Surrogate-model predictions for possibly hypothetical materials (not calculations).

Calculations on In3Si5ON9 (Pbcm) with ML-r²SCAN yield an energy separation between the two lowest conduction bands of 0.8 eV.
Calculations on Cs3MoN3 (Cmcm) with ML-r²SCAN yield an energy separation between the two lowest conduction bands of 0.3 eV.
Calculations on ordered Cs0.5Na0.5F (C2/c) with ML-r2SCAN+rVV10 yield an energy separation between the two lowest conduction bands of 1.1 eV.
Calculations on AgNp3YTeS7 (P1) with ML-r²SCAN yield an energy separation between the two lowest conduction bands of 0.1 eV.
With ML-r²SCAN, we obtain for VCu2TlS4 (Ama2) an energy separation between the two lowest conduction bands of 0.0 eV.
Calculations on AlLaGe2O7 (P21/c) with ML-r²SCAN yield an energy separation between the two lowest conduction bands of 0.9 eV.
Calculations on C8H8Ag2N4O5Se (P-1) with ML-r2SCAN+rVV10 yield an energy separation between the two lowest conduction bands of 0.1 eV.
Calculations on P8H2Br4Se2 (C2/c) with ML-r2SCAN+rVV10 yield an energy separation between the two lowest conduction bands of 0.0 eV.
Calculations on Li14Gd3TiAs9 (Fmm2) with ML-r²SCAN yield an energy separation between the two lowest conduction bands of 0.1 eV.
Calculations on Eu3As4AuO16 (Pbcn) with ML-r2SCAN+rVV10 yield an energy separation between the two lowest conduction bands of 0.0 eV.
Calculations on C10H20CdP10O10 (P-1) with ML-r2SCAN+rVV10 yield an energy separation between the two lowest conduction bands of 0.1 eV.
Calculations on Tl3FeN6O12 (Fm-3) with ML-r2SCAN+U yield an energy separation between the two lowest conduction bands of 0.0 eV.
Calculations on K2Y2O5 (P1) with ML-r²SCAN yield an energy separation between the two lowest conduction bands of 0.7 eV.
Calculations on BiSnNbRaO7 (R-3) with ML-r²SCAN yield an energy separation between the two lowest conduction bands of 0.3 eV.
With ML-r2SCAN+rVV10, we obtain for C8H2Br4As2 (C2/c) an energy separation between the two lowest conduction bands of 0.0 eV.
With ML-r2SCAN+rVV10, we obtain for Sr3Li2AgS3Br3 (P21) an energy separation between the two lowest conduction bands of 0.5 eV.
With ML-r²SCAN, we obtain for Ba2NpN3 (Cmce) an energy separation between the two lowest conduction bands of 0.1 eV.
Calculations on AgNi4(AsO4)3 (I-42d) with ML-r²SCAN yield an energy separation between the two lowest conduction bands of 1.3 eV.
Calculations on HgLi2SiTe2S2 (I222) with ML-r²SCAN yield an energy separation between the two lowest conduction bands of 1.6 eV.
Calculations on ZrCu2TeSeS (Cmcm) with ML-r²SCAN yield an energy separation between the two lowest conduction bands of 0.2 eV.
With ML-r²SCAN, we obtain for Y5As2O10Cl (C2/m) an energy separation between the two lowest conduction bands of 0.5 eV.
With ML-r²SCAN, we obtain for RbBaZrCl7 (Pnma) an energy separation between the two lowest conduction bands of 0.0 eV.
With ML-r2SCAN+rVV10, we obtain for Pa2CdBa3P6 (C2/m) an energy separation between the two lowest conduction bands of 0.2 eV.
With ML-r2SCAN+rVV10, we obtain for C12H14I6O2 (P-1) an energy separation between the two lowest conduction bands of 0.1 eV.